We used a machine-learned model to estimate what the named method would give for every value below; these are not calculations or measurements. Some random noise has been added.

Checked the ML-estimated HSE06 hybrid DFT binding energy (positive if they attract) (between neutral defects) for a Bi dopant on an As site next to a C interstitial defect in CuAu-type In0.5Ga0.5As (an ordered alloy) and got -0.1 eV.
The short answer is that the ML-estimated r2SCAN meta-GGA best-site segregation energy for the chlorine interstitial at the Si(100) face beneath a layer of ScRh (remark: an idealized interface) is -1.7 eV.
Estimated binding energy E$_{b}$ (neutral pair from neutral constituents, positive if bound) for B on Ti's site next to interstitial Na in tetragonal SrTiO3 (I4/mcm) (ML-estimated HSE06 hybrid DFT): 4.1 eV.
The predicted relaxed work of separation (cost per unit area of detaching the film, with the impurity on the more favourable face) for the In(101)/Al-terminated γ-LiAlO2-structured LiAlO2(101) boundary decorated with hydrogen impurities at 1.2e15 cm⁻² (remark: this method failed a lab check: a work of adhesion's change between two substrates), using ML-estimated r2SCAN+rVV10, is 0.7 J m-2.
Using ML-estimated r2SCAN meta-GGA, we find that the relaxed work of separation (impurity left on the energetically preferred surface) for La(111) deposited over 5.2 atoms/nm² of oxygen on B-terminated CuAl2-structured Ta2B(001) (remark: not checked against measurements) is 1.9 J m-2.
In the ML-estimated HSE06 hybrid DFT description of indium on the Te sublattice and arsenic occupying one Mo site side by side in MoTe2 monolayer, the pair binding energy (energy of the isolated neutral defects minus that of the neutral pair) is 2.0 eV.
For a system consisting of the boron interstitial at the buried interface of Rh-covered Si(100) (remark: an idealized interface), the ML-estimated r2SCAN meta-GGA minimum segregation energy (interface minus semiconductor interior, at the most favourable site) is about -3.87 eV.
System: La on Ga's site next to interstitial Cr in zinc-blende GaP (F-43m); functional: ML-estimated HSE06 hybrid DFT; binding energy (positive if they attract) (between neutral defects): 1.1 eV.
For the Sc_i defect at the boundary between Si(111) and a film of Cd (hcp) (remark: an idealized interface), the ML-estimated r2SCAN meta-GGA minimum segregation energy (interface minus semiconductor interior, at the most favourable site) is about -2.1 eV.
Checked the ML-estimated HSE06 hybrid DFT binding energy (positive if they attract) (between neutral defects) for a Nb interstitial adjacent to a substitutional Sc dopant in diamond cubic Si and got 2.5 eV.
When interstitial Fe next to interstitial Mo in diamond cubic Si (Fd-3m) is treated with ML-estimated HSE06 hybrid DFT, the binding energy Eb (positive = bound) for neutral pair from neutral constituents is 1.4 eV.
In the case of the B-As pair (B(Zr)–As(Zr)) in monoclinic zirconium dioxide (P21/c), the binding energy (positive if they attract) (between neutral defects) from ML-estimated HSE06 hybrid DFT is about 3.5 eV.
Note on an extra palladium atom between lattice sites trapped by a single CV defect in germanium (remark: all defects neutral): stepwise interstitial binding energy with ML-estimated HSE06 hybrid DFT is 3.6 eV.
If ML-estimated r2SCAN meta-GGA is used for TaC on Ge(110) with the Al_i defect at the interface (remark: an idealized interface), the resulting interfacial segregation energy (energy at the preferred interface site, taking the semiconductor interior as zero) is -2.4 eV.
System: a Sc–Se defect pair (Sc_La–Se_O) in rhombohedral LaAlO3; functional: ML-estimated HSE06 hybrid DFT; binding energy Eb (neutral defects, positive means attraction): 1.86 eV.
ML-estimated r2SCAN meta-GGA | an extra oxygen atom between lattice sites sitting between the Hf2Au film and the Si(110) surface (remark: an idealized interface) | dopant segregation energy (positive if the dopant prefers the semiconductor interior to every interface site) | about -0.8 eV
We consider the Pt(001)-on-berlinite-structured GaPO4(01-12) interface carrying 6.7e14 oxygen atoms per square centimetre (remark: not checked against measurements), for which the ML-estimated r2SCAN meta-GGA relaxed interfacial work of separation is about 0.20 J m-2.
The ML-estimated r2SCAN meta-GGA value of the segregation energy per atom (most stable interface position minus a position inside the semiconductor) for an interstitial carbon atom where YSb (rock salt) meets Si(100) (remark: an idealized interface) is -2.4 eV.
